Crystal, Symmetry, System, Functional, Remark, Result
Li2GeTe3(11-1), "Cc, No. 9", -, ML-r2SCAN meta-GGA, -, surface energy 0.27 J/m2
KLiAgPS4, "I-4, No. 82", -, ML-r2SCAN meta-GGA, without LO-TO splitting, top optical phonon 533 cm-1
Mn2NiTi3Se8, R-3m, -, ML-r2SCAN meta-GGA, -, plasma frequency 1.05 eV
a-Sb14Se75Si11, -, -, an ML model of a learned potential, -, density 4.23 g/cm³
"a-SiTaScOxNy (Si:Ta:Sc = 72:15:13, O:N = 75:25)", -, -, an ML model of a learned potential, -, density 3.51 g/cm³
a-Hf0.77Ta0.15Ge0.08O2.075, -, -, ML-r²SCAN+rVV10, a learned potential made the glass, formation energy -3.46 eV/atom
"a-BaBOxNy (Ba:B = 73:27, O:N = 69:31)", -, -, ML-r²SCAN+rVV10, a learned potential made the glass, formation energy -2.28 eV/atom
AgAl5Se8, "F-43m, No. 216", "neutral Ag monovacancy, silver-rich environment", ML-r²SCAN+rVV10, -, defect formation energy 0.15 eV
KSbN2, I-42d, (101) surface, ML-r²SCAN+rVV10, -, surface energy 1.05 J/m2
Ti2CuPdSi2(010), "Pmc21, No. 26", -, ML-r2SCAN meta-GGA, -, surface energy 2.15 J/m2
KTa0.75Sb0.25O3/SrHfO3 interface (substrate: PbSnO3(001)), -, -, an ML model of a dielectric-dependent hybrid + SOC, this method failed a lab check, hole barrier from the first layer into the second 0.18 eV
CrInFeC, "I-4m2, No. 119", -, ML-r2SCAN meta-GGA, -, phonon-limited resistivity at 300 K 48 μΩ cm
"a-LaAlOxNy (La:Al = 61:39, O:N = 60:40)", -, -, ML-r²SCAN+rVV10, a learned potential made the glass, formation energy -2.64 eV/atom
GeTe(110) (Fm-3m)/DyCl3(001) (Cmcm) interface, -, -, ML-r²SCAN+rVV10 with HSE06 band edges, 4f levels left out, valence offset (film less substrate) 4.08 eV
1T-TaSe2/1L-ZrSe2 junction, -, -, ML-r²SCAN+rVV10, -, unrelaxed work of separation 0.27 J/m²
K4AgF5, "I4/m, No. 87", -, ML-HSE06 hybrid DFT, -, predicted band gap 4.75 eV
BaGeSi3O9, "P-6c2, No. 188", B-on-O substitution, ML-r²SCAN with HSE06 band edges, further charges may be stable, transition level above valence band (0/-1) 3.48 eV
Cs3SrZn2F9, "Pnma, No. 62", -, ML-r2SCAN meta-GGA, -, hole mass 5.4 m_e
Ca2ZrVO6, P-43m, (100) surface, an ML model of the study of adsorption in HSE06+D4 (starting from r²SCAN+rVV10's structures), -, adsorption energy of H by HSE06+D4 -0.40 eV
Sr35LaNbSb21F14, "C2/c, No. 15", "F vacancy migration, ion charge: -1, path: the easiest", ML-r²SCAN+rVV10 on a learned potential's paths, -, migration barrier 1.92 eV
Rb4Hf5O12, "P-3m1, No. 164", -, ML-r²SCANh, without LO-TO splitting, top optical phonon 830 cm-1
Rb6Ca2Hf3Ag10Te16, "Pbca, No. 61", -, ML-r²SCAN+rVV10, -, bulk modulus 26.9 GPa
CuPd(110) on N-ended TaN(11−21) (ε-TaN structure), -, -, ML-r²SCAN+rVV10, this method failed a lab check, work of separation 2.78 J/m²
Re on a H-terminated diamond(110) substrate, -, -, ML-r²SCAN with HSE06 band edges, this method failed a lab check, electron barrier 4.91 eV
HfCr3, "Immm, No. 71", -, ML-r2SCAN meta-GGA, -, bulk modulus 87 GPa
NaTbSe2, I41/amd, (111) surface, ML-r²SCAN+rVV10, -, surface energy 0.67 J/m2
ScV3O9, "C2/c, No. 15", Ni-on-Sc substitution, ML-r²SCAN with HSE06 band edges, further charges may be stable, transition level above valence band (0/-1) 1.71 eV
CuAlSi2O6, C2/c, -, ML-r2SCAN meta-GGA, -, mean electron mass 0.60 m_e
TaSc on top of amorphous HfO2, -, -, ML-r2SCAN meta-GGA, a learned potential made the glass; this method failed a lab check, effective work function 3.39 eV
RbTlSr2I6, "I-4, No. 82", -, ML-r²SCAN+rVV10, -, hole mass 3.02 m_e
Ti5P3(011), "Pnma, No. 62", -, an ML model of the study of adsorption in HSE06 (starting from r²SCAN's structures), -, adsorption energy of CO by HSE06 -2.93 eV
HfTe2/1L-BiOBr junction, -, -, ML-r²SCAN+rVV10 with HSE06 band edges, this method failed a lab check, electron barrier 0.00 eV